A machine-learned model estimated all of the following values to approximate the stated functional; they are not calculations or measurements. Some random noise has been added.

The ML-r2SCAN+rVV10 result for the interfacial work of separation (both surfaces relaxed, impurity retained by the one that binds it more strongly) of Ga(010) on ZrC(001) (rock salt structure) with 10.0 atoms/nm² of F where the two meet (remark: this method has passed no lab check, and failed one on pairs that react) is 1.7 J/m².
The ML-r2SCAN+rVV10 relaxed work of separation for Pt(111) deposited over H at 0.58 monolayer coverage on rutile-type IrO2(110) (remark: this method has passed no lab check, and failed one on pairs that react) is about 1.0 J/m2.
For the pair dissociation energy (energy needed to split the neutral pair into isolated neutral defects) of As on the O sublattice as a nearest neighbour of substitutional Ta on the Hf site in monoclinic HfO2, ML-HSE06 yields 2.7 eV.
For the relaxed work of separation (cost per unit area of detaching the film, with the impurity on the more favourable face) for a layer of Pd(111) on a substrate of ZrO2(110) (polar orthorhombic hafnia structure) with 8.1e14 Zr atoms per square centimetre sandwiched between them (remark: this method failed a lab check: a work of adhesion's change between two substrates), the ML-r2SCAN+rVV10 value is 2.0 J/m².
Our ML-HSE06 estimate of the defect-pair binding energy for SiGe, ordered as zinc blende (the real alloy is random) with Au occupying one Si site sitting right next to Ca occupying one Si site (remark: all defects neutral) is 1.11 eV.
What does ML-HSE06 give for the binding energy (separated minus paired, all defects neutral) of the nearest-neighbour pair of a single Re atom replacing Ge and In on the Si sublattice in SiGe, ordered as zinc blende (the real alloy is random)? about -0.3 eV.
The relaxed work of separation (impurity left on the energetically preferred surface) for Nb(110) on N-ended ε-Fe2N-type Ta2N(-12-11) with 7.8e14 N atoms per square centimetre trapped beneath the film (remark: this method has passed no lab check, and failed one on pairs that react), according to ML-r2SCAN+rVV10, is 3.16 J/m2.
For a layer of Al3Sc(111) on a substrate of C49-type TiSi2(001) with B at 0.60 monolayer coverage sandwiched between them (remark: this method has passed no lab check, and failed one on pairs that react), the work of separation after relaxation expected from ML-r2SCAN+rVV10 is 2.1 J/m².
The ML-HSE06 number for the pairwise binding energy of the first-neighbour pair formed by an adsorbed O atom and the Ta adatom in monolayer WSe2 (remark: all defects neutral) is about 2.8 eV.
At the ML-r2SCAN level, the segregation energy (final minus initial energy as the dopant leaves the semiconductor interior for the best interface site) for interstitial Sc at the junction of YSi and SiGe(001) (remark: an idealized interface) is -1.7 eV.
Checked the ML-r2SCAN+rVV10 relaxed work of separation (cost per unit area of detaching the film, with the impurity on the more favourable face) for an overlayer of Al(111) on rhombohedral trifluoride-type AlF3(01-12) with 2/3 ML of S at the buried interface (remark: this method failed a lab check: a work of adhesion's change between two substrates) and got 0.4 J/m2.
Note on a single Ba atom replacing Ga as a nearest neighbour of an extra F atom between lattice sites in In0.5Ga0.5As, with In and Ga in alternate (001) planes (the real alloy is mostly random): binding energy (neutral pair relative to its separate neutral parts, positive if bound) with ML-HSE06 is 1.3 eV.
In the ML-HSE06 description of one Cr atom in an interstitial position bound to a vacancy decorated with four Mg on adjacent substitutional sites in Ge (Fd-3m), the interstitial binding energy (relative to the existing neutral cluster and a distant neutral interstitial, positive if bound) is 2.3 eV.
The ML-r2SCAN bulk-to-interface transfer energy (dopant energy at the best interface site minus that in the semiconductor) for Sb on the Ge sublattice at the interface of Ge(110) with an overlayer of Cu (remark: an idealized interface) is -1.1 eV.
With the ML-HSE06 functional, the pairing energy (isolated neutral defects minus neutral pair, positive if bound) for one B atom in an interstitial position in the first coordination shell of a single P atom replacing O in α-Al2O3 works out to 6.38 eV.
